ML estimates for materials that may not exist

Calculations on Sr2La6Ge9Ir6 (P1) with ML-r²SCAN yield an E_form of -0.9 eV per atom.
Calculations on Cs2CoAs2O7 (P-42_1m) with ML-r2SCAN+U, with HSE06's ε∞ yield an εs of 7.